Approximate values: calculated results with some random noise added.

Modelling the Si0.5Ge0.5/amorphous Ti0.33(Si,Ge)0.67 interface (sample 3) with P in place of Si at site 1 of layer 3 (neighboring atoms: 1 Ge and 3 Si) with approximate r2SCAN (VASP, relaxed), one finds that the energy of segregation from the bulk is about -0.86 eV.
Within approximate r2SCAN (VASP, relaxed), the energy of segregation from the bulk for Al for Si in plane 1 (site 5, with 1 Ti and 4 Si as neighbours) at a contact of amorphous Ti0.50Si0.50 on Si, wide sample 6 comes to about -0.9 eV.
[approximate HSE06 + spin-orbit coupling] The energy of segregation from the bulk for silicon contacted by amorphous Ni0.50Si0.50 (sample 3) with Sb in place of Si at site 1 of plane 1 (4 neighboring Si atoms) is about -0.92 eV.
Based on approximate HSE06 (VASP, unrelaxed), the energy of segregation from the bulk for B-doped a-Co0.50Si0.50/Si contact sample 4 (dopant on Si site 3, layer 1, coordination: 3 Co + 2 Si) is estimated at -0.6 eV.
As for the Sb_Ge substitutional defect with 3 Ti, 1 Ge and 2 Si nearest neighbors at site 3 in plane 1 of Si0.5Ge0.5/a-Ti0.62(Si,Ge)0.38 interface sample 3, the energy of segregation from the bulk with approximate HSE06 + spin-orbit coupling comes out at about -1.1 eV.
The approximate HSE06 + spin-orbit coupling number for the energy of segregation from the bulk of silicon contacted by amorphous Ti0.50Si0.50 (sample 14) with As in place of Si at site 1 of plane 3 (4 neighboring Si atoms) is about -0.39 eV.
In the case of P_Si at the a-Ti0.50Si0.50/Si contact (plane 4, site 7, 4 Si neighbours, wide sample 5), the energy of segregation from the bulk from approximate r2SCAN (VASP, relaxed) is -0.42 eV.
The short answer is that the approximate HSE06 + spin-orbit coupling energy of segregation from the bulk for Al-doped a-Ti0.62Si0.38/Si contact sample 1 (dopant on Si site 3, layer 2, coordination: 1 Ti + 4 Si) is -1.43 eV.
The table lists the approximate HSE06 + spin-orbit coupling energy of segregation from the bulk for B in a void of the film (site 1, with 2 Pt as neighbours) at a contact of amorphous Pt0.50Si0.50 on Si, sample 3 as 0.1 eV.
Evaluating the energy of segregation from the bulk for B for Si in the film (site 2, with 2 Ti, 3 Ge and 1 Si as neighbours) at a contact of amorphous Ti0.33(Si,Ge)0.67 on Si0.5Ge0.5, sample 3 with approximate r2SCAN (VASP, relaxed) gives about -0.4 eV.
